A fitted model's guesses for real and hypothetical materials (not simulated directly)

According to ML-r2SCAN + spin-orbit coupling, AgLaAsH in P4/nmm, No. 129 has a valence spin splitting of 0.00 meV.
According to ML-r2SCAN + spin-orbit coupling, LaNa₃P₂ in P2₁/m, No. 11 has a valence spin splitting of 0.00 meV.
According to ML-r2SCAN + spin-orbit coupling, Pb₃Cs₂I₈ in C2/m, No. 12 has a valence spin splitting of 0.00 meV.
At the ML-r2SCAN + spin-orbit coupling level, ZnPbCl₄ in I4₁/amd, No. 141 shows a valence spin splitting of 0.00 meV.
According to ML-r2SCAN + spin-orbit coupling, Pa₂ZnCeO₈ in I4̄m2, No. 119 has a valence spin splitting of 0.07 meV.
At the ML-r2SCAN + spin-orbit coupling level, SrPtO2 in P2/m shows a valence spin splitting of 0.00 meV.
At the ML-r2SCAN + spin-orbit coupling level, ScZnBS₄ in Imma, No. 74 shows a valence spin splitting of 0.00 meV.
According to ML-r2SCAN + spin-orbit coupling, Ca3In2As4 in Pnnm has a valence spin splitting of 0.00 meV.
According to ML-r2SCAN + spin-orbit coupling, CaZnSnN2 in P21/c has a valence spin splitting of 0.00 meV.
At the ML-r2SCAN + spin-orbit coupling level, C4H7AgN2O3 in C2221 shows a valence spin splitting of 0.15 meV.
At the ML-r2SCAN + spin-orbit coupling level, Ca25Mg7O32 in Fmmm shows a valence spin splitting of 0.00 meV.
According to ML-r2SCAN + spin-orbit coupling, GaAuCs₂H₆ in P3₁12, No. 151 has a valence spin splitting of 9.40 meV.
At the ML-r2SCAN + spin-orbit coupling level, Sr2SnSe3 in Immm shows a valence spin splitting of 0.00 meV.
At the ML-r2SCAN + spin-orbit coupling level, Si₁₆H₁₃FS₂O₂ in P1̄, No. 2 shows a valence spin splitting of 0.00 meV.
At the ML-r2SCAN + spin-orbit coupling level, Ba3Se2S in P-3m1 shows a valence spin splitting of 0.00 meV.
At the ML-r2SCAN + spin-orbit coupling level, AlHPO3 in P21/c shows a valence spin splitting of 0.00 meV.
At the ML-r2SCAN + spin-orbit coupling level, CaK₆Br₈ in Fm3̄m, No. 225 shows a valence spin splitting of 0.00 meV.
At the ML-r2SCAN + spin-orbit coupling level, SnCl₄·3H₂O in P2₁/c, No. 14 shows a valence spin splitting of 0.00 meV.
At the ML-r2SCAN + spin-orbit coupling level, MgB₂S₄ in R3̄m, No. 166 shows a valence spin splitting of 0.00 meV.
According to ML-r2SCAN + spin-orbit coupling, WSr₂O₅ in Pnma, No. 62 has a valence spin splitting of 0.00 meV.
At the ML-r2SCAN + spin-orbit coupling level, C₁₄H₁₇ClN₂O₃ in P1̄, No. 2 shows a valence spin splitting of 0.00 meV.
According to ML-r2SCAN + spin-orbit coupling, Sc₄H₉N₃O₆ in P1, No. 1 has a valence spin splitting of 0.03 meV.
At the ML-r2SCAN + spin-orbit coupling level, C3H4N4O2 in P21/c shows a valence spin splitting of 0.00 meV.
According to ML-r2SCAN + spin-orbit coupling, In₅AgSe₈ in C2, No. 5 has a valence spin splitting of 0.03 meV.